At the ML-r2SCAN+U level, NbVF₆ (space group Fm-3m, #225) shows a mh* of 6 m_e. According to ML-DFT-r2SCAN, ordered CsErMgTe₁.₅Se₁.₅ (space group Pc, #7) has a mh* of 0.7 m_e. According to ML-r2SCAN+rVV10, CsScSi2WS2O15 (space group C2/m) has a mh* of 8 m_e. According to ML-r2SCAN+U, TiMnAlAuO₆ (space group P-31c, #163) has a mh* of 3.2 m_e. According to ML-DFT-r2SCAN, AlCu₂Pd₂Cl₁₂F₃ (space group P-1, #2) has a mh* of 6 m_e. According to ML-DFT-r2SCAN, Ti3Cd6Sn7Ge12O42 (space group P21/c) has a mh* of 7 m_e. According to ML-DFT-r2SCAN, Nb3O7F (space group Cm) has a mh* of 3 m_e. According to ML-DFT-r2SCAN, Li₃Y₃HfTe₈ (space group R-3m, #166) has a mh* of 0.5 m_e. According to ML-r2SCAN+rVV10, P₁₃H₁₃CrKV₂O₃S (space group P-1, #2) has a mh* of 12 m_e. At the ML-r2SCAN+rVV10 level, C₂₀H₂₂B₂O₁₀ (space group P3m1, #156) shows a mh* of 7 m_e. At the ML-DFT-r2SCAN level, CuGeIrPdS₅ (space group C2/m, #12) shows a mh* of 0.9 m_e. According to ML-r2SCAN+rVV10, CoCl₃ (space group R-3, #148) has a mh* of 5 m_e. At the ML-r2SCAN+rVV10 level, C₂₈H₂₄N₂O₄S₂ (space group P-1, #2) shows a mh* of 8 m_e. According to ML-DFT-r2SCAN, AgNi2F6 (space group P4/mmm) has a mh* of 3.2 m_e. According to ML-r2SCAN+U, ZnCl₂ (space group Pbcn, #60) has a mh* of 2.6 m_e. According to ML-DFT-r2SCAN, Rb2CaO2 (space group I-42d) has a mh* of 6 m_e. At the ML-DFT-r2SCAN level, MnSiF₆ (space group Cm, #8) shows a mh* of 22 m_e. At the ML-r2SCAN+rVV10 level, Ba₃P₂S₈ (space group P2₁/c, #14) shows a mh* of 1.3 m_e. According to ML-r2SCAN+rVV10, (H₃O)₄HfRuF₁₂ (space group P-1, #2) has a mh* of 37 m_e. According to ML-r2SCAN+rVV10, RbPuBr₅ (space group C2/c, #15) has a mh* of 4 m_e. At the ML-r2SCAN+U level, InCrMoO₆ (space group P4₂nm, #102) shows a mh* of 6 m_e. At the ML-HSE06 with spin-orbit coupling where it matters, averaged at 300 K, over all directions level, PbSc₂Se₄ (space group Pnma, #62) shows a HSE06 mean hole effective mass mh* of 0.7 m_e. At the ML-DFT-r2SCAN level, Mn₃O₂(AsO₄) (space group Cmc2₁, #36) shows a mh* of 7 m_e. At the ML-r2SCAN+U level, WO(PO₄) (space group C2/c, #15) shows a mh* of 3 m_e.